Machine-learning estimates, not calculations

P-3m1 MgAl2C2(0001) on R-3m Ba3Nb2O8(0001) / ML-r2SCAN+rVV10 / work of separation 0.63 J/m²
YbIn(110) (Pm-3m)/SrSi6N8(010) (Imm2) interface / ML-r2SCAN+rVV10 (remark: this method failed a lab check: work of separation) / work of separation 1.69 J/m²
Co2MnSi(110) (Fm-3m)/MgAg(100) (Pm-3m) interface / ML-r2SCAN+rVV10 / work of separation 2.5 J/m²
NbPd3(001) (I4/mmm)/CsPbF3(100) (Pm-3m) interface / ML-r2SCAN+rVV10 (remark: this method failed a lab check: work of separation) / work of separation 1.28 J/m²
RbCl(100) (Fm-3m)/CaMoO4(001) (I4_1/a) interface / ML-r2SCAN+rVV10 / work of separation 0.31 J/m²
Pt6Si5(001) (P2_1/m)/MoTe2(0001) (P6_3/mmc) interface / ML-r2SCAN+rVV10 (remark: this method failed a lab check: work of separation) / work of separation 1.25 J/m²
MgPdF6(11-20) (R-3)/Zn2SnO4(001) (Imma) [spinel (100)] interface / ML-r2SCAN+rVV10 / work of separation 1.13 J/m²
Na(100) (Im-3m)/LaH2(111) (Fm-3m) interface / ML-r2SCAN+rVV10 / work of separation 0.51 J/m²
Ti(0001) (P6_3/mmc)/Cs2TeBr6(111) (Fm-3m) interface / ML-r2SCAN+rVV10 (remark: this method failed a lab check: work of separation) / work of separation 1.77 J/m²
Pm-3m YPd3(100) on Pm-3m ScRh3(110) / ML-r2SCAN+rVV10 / work of separation 3.74 J/m²
Sm(0001) (P6_3/mmc)/AgGaTe2(103) (I-42d) interface / ML-r2SCAN+rVV10 (remark: this method failed a lab check: work of separation) / work of separation 1.88 J/m²
V3Sn(100) (Pm-3n)/Pt2Ge3(201) (Pnma) interface / ML-r2SCAN+rVV10 / work of separation 3.19 J/m²